Estimates for ideal, clean interfaces

P213 FeSi(110) on C2/m BaBiO3(111)
functional: surrogate r2SCAN+rVV10
W<sub>sep</sub>: 2.8 J/m2

orthorhombic Hf<sub>3</sub>AlN(001) grown on trigonal germanium dioxide (10-10)
functional: surrogate r2SCAN+rVV10
remark: this method failed a lab check: work of separation
W<sub>sep</sub>: 3.9 J/m2

I4/m Hf5Te4(110) on P63/mmc Os(0001)
functional: surrogate r2SCAN+rVV10
W<sub>sep</sub>: 2.6 J/m2

orthorhombic LaRh(010) grown on L-Mg<sub>2</sub>NF(001)
functional: surrogate r2SCAN+rVV10
remark: this method failed a lab check: work of separation
W<sub>sep</sub>: 1.4 J/m2

I4/m Nb5Te4(110) on P-43m Cu3VS4(110)
functional: surrogate r2SCAN+rVV10
remark: this method failed a lab check: work of separation
W<sub>sep</sub>: 0.9 J/m2

trirutile magnesium tantalate (100) grown on rhombohedral germanium telluride (11-20)
functional: surrogate r2SCAN+rVV10
W<sub>sep</sub>: 0.3 J/m2

cubic titanium nitride (100) grown on β-BeO<sub>2</sub>H<sub>2</sub>(001)
functional: surrogate r2SCAN+rVV10
remark: this method failed a lab check: work of separation
W<sub>sep</sub>: 0.5 J/m2

hexagonal cobalt(0001) grown on trigonal Ag<sub>2</sub>BaS<sub>2</sub>(0001)
functional: surrogate r2SCAN+rVV10
remark: this method failed a lab check: work of separation
W<sub>sep</sub>: 1.1 J/m2

Fm-3m TbTe(100) on R-3m PdCoO2(0001)
functional: surrogate r2SCAN+rVV10
W<sub>sep</sub>: 3.8 J/m2

cubic TiW(100) [bcc (100)] grown on hexagonal LaGa<sub>2</sub>(10-12)
functional: surrogate r2SCAN+rVV10
W<sub>sep</sub>: 3.2 J/m2

Pm-3m PdCu3(110) on Fd-3m LuIr2(110)
functional: surrogate r2SCAN+rVV10
W<sub>sep</sub>: 4.4 J/m2

cubic scandium monosulfide (100) grown on hexagonal aluminum diboride (0001)
functional: surrogate r2SCAN+rVV10
W<sub>sep</sub>: 2.7 J/m2

cubic YMg(111) grown on fluorite-type nickel disilicide (110)
functional: surrogate r2SCAN+rVV10
W<sub>sep</sub>: 2.4 J/m2

tetragonal Pd<sub>4</sub>Se(001) grown on bcc tungsten(111)
functional: surrogate r2SCAN+rVV10
W<sub>sep</sub>: 5.1 J/m2

TiSi2-type RuAl<sub>2</sub>(111) grown on orthorhombic germanium monosulfide (001)
functional: surrogate r2SCAN+rVV10
W<sub>sep</sub>: 1.2 J/m2

tetragonal Zr<sub>2</sub>Ni(211) grown on hexagonal NbAu<sub>2</sub>(10-10)
functional: surrogate r2SCAN+rVV10
W<sub>sep</sub>: 4.4 J/m2

hexagonal niobium nitride (10-10) grown on orthorhombic chromium monoboride (021)
functional: surrogate r2SCAN+rVV10
W<sub>sep</sub>: 4.4 J/m2

Pm-3m TaIr3(110) on I41/amd BaCu2O2(001)
functional: surrogate r2SCAN+rVV10
remark: this method failed a lab check: work of separation
W<sub>sep</sub>: 2.8 J/m2

cubic V<sub>3</sub>Sb(111) grown on cubic HfRu(111)
functional: surrogate r2SCAN+rVV10
W<sub>sep</sub>: 4.6 J/m2

cubic SrTl(111) grown on rhombohedral La<sub>4</sub>Ti<sub>3</sub>O<sub>12</sub>(0001)
functional: surrogate r2SCAN+rVV10
remark: this method failed a lab check: work of separation
W<sub>sep</sub>: 1.7 J/m2

orthorhombic SrGa<sub>2</sub>Te<sub>4</sub>(110) grown on antifluorite magnesium silicide (111)
functional: surrogate r2SCAN+rVV10
W<sub>sep</sub>: 0.6 J/m2

Im-3m Nb(111) on Fd-3m LaPt2(111)
functional: surrogate r2SCAN+rVV10
W<sub>sep</sub>: 3 J/m2

bcc vanadium(100) grown on hexagonal gallium(II) sulfide (0001)
functional: surrogate r2SCAN+rVV10
remark: this method failed a lab check: work of separation
W<sub>sep</sub>: 2.6 J/m2

Fm-3m TiC(100) on P-3m1 NiTe2(0001)
functional: surrogate r2SCAN+rVV10
W<sub>sep</sub>: 0.6 J/m2